Machine-learning estimates, not calculations

- β-Si3N4, Nb replacing a Si atom beside Fe in place of one Si atom: surrogate HSE06 pair binding energy at total charge -3 -0.37 eV
- 3C-SiC, one Cr atom in an interstitial position with the N_i defect as its nearest neighbour: surrogate HSE06 charge-neutral pair binding energy 2.51 eV
- baddeleyite-type HfO2, complex of a Li atom occupying a Hf site and a H atom at an interstitial site: estimated HSE06 complex binding energy with E_F at mid-gap 1.64 eV
- wurtzite GaN, single Ga interstitial immediately neighbouring a single K interstitial: ML-estimated HSE06 binding energy of the +2 complex -0.15 eV